compound & space group & method & result \\
\hline
La3Pt5Bi & Imma, no. 74 & ML-r2SCAN & plasma energy 2.53 eV \\
MnCo2Ni3MoO10 & P4_122, no. 91 & ML-r2SCAN+U & estimated bandgap 0.73 eV \\